* B3AlP4 (I-42m, tetragonal): ML-r²SCAN αV/3 at room temperature 3.6 ×10⁻⁶ K⁻¹
* MgSn3O4 (P-62c, hexagonal): ML-r²SCAN, quasi-harmonic to first order mean linear thermal expansion coefficient at room temperature from r2SCAN 14.5 ×10⁻⁶ K⁻¹